# Predictions of a model fitted to DFT for materials that may not exist (not simulated directly)

Compound & Symmetry & Theory & Remark & Highest zone-center phonon frequency [cm-1] \\
\hline
Gd3NbO7 & P-1 & ML-r2SCAN & without LO-TO splitting & 828 \\
Gd2Zr2O7 & Fd-3m & ML-HSEsol & without LO-TO splitting & 788 \\
Ba$_2$BO$_3$F & P4/nmm & ML-r²SCAN+U & without LO-TO splitting & 1252 \\
C6H9N3O5S & Cc & ML-r2SCAN & without LO-TO splitting & 3451 \\
Sc3Fe5Co2O15 & P21/c & ML-r²SCAN+U & without LO-TO splitting & 723 \\
ScLuTeSe$_2$ & C2/m & ML-r²SCAN+rVV10 & without LO-TO splitting & 253 \\
ordered MnI$_{1.5}$Br$_{0.5}$ & P3m1 & ML-r²SCAN+U+rVV10 & without LO-TO splitting & 195 \\
BaNb2O6 & Amm2 & ML-r2SCAN & without LO-TO splitting & 852 \\